1. Pnma Ca2SiO4(100) on Cmcm Sr3Sn2O7(100): ML-r²SCAN+rVV10 with HSE06 band edges VBM of Ca₂SiO₄ relative to Sr₃Sn₂O₇ -0.49 eV
2. Fm-3m NaI(110) on P3121 AlAsO4(01-12): ML-r²SCAN+rVV10 with HSE06 band edges VBM of NaI relative to AlAsO₄ 2.87 eV